Estimated by a model fitted to DFT

{"compound": "NbSe₂(0001) (P6₃/mmc)/La₂O₃(01-11) (P-3m1)", "method": "ML-estimated r²SCAN+rVV10", "remark": "this method failed a lab check: work of separation", "work of separation W_sep [J m-2]": 0.6}
{"compound": "R-3c LaAlO3(11-20) on I4/mmm CsAuCl3(112)", "method": "ML-estimated r²SCAN+rVV10", "work of separation W_sep [J m-2]": 0.8}
{"compound": "CoSi(110) (P2₁3)/Ti₆Ge₅(010) (Ibam)", "method": "ML-estimated r²SCAN+rVV10", "work of separation W_sep [J m-2]": 3.1}
{"compound": "PtGe₂(010) (Pnnm)/SrTl(110) (Pm-3m)", "method": "ML-estimated r²SCAN+rVV10", "work of separation W_sep [J m-2]": 1.8}
{"compound": "Pm-3n V3Sb(111) on R-3m BaSiF6(11-20)", "method": "ML-estimated r²SCAN+rVV10", "remark": "this method failed a lab check: work of separation", "work of separation W_sep [J m-2]": 0.7}
{"compound": "CoPt(001) (P4/mmm)/Na₃Sb(10-10) (P6₃/mmc)", "method": "ML-estimated r²SCAN+rVV10", "remark": "this method failed a lab check: work of separation", "work of separation W_sep [J m-2]": 1.7}
{"compound": "FeSn(10-10) (P6/mmm)/Mo₅Si₃(110) (I4/mcm)", "method": "ML-estimated r²SCAN+rVV10", "work of separation W_sep [J m-2]": 2.8}
{"compound": "Pm-3m ScPt(111) on P63/mcm Hf5Si3(0001)", "method": "ML-estimated r²SCAN+rVV10", "work of separation W_sep [J m-2]": 4.3}